Properties predicted by machine learning (not simulated directly).

In2Mg4Pd (Cmmm); ML-r²SCAN; ε″(633 nm) 22.9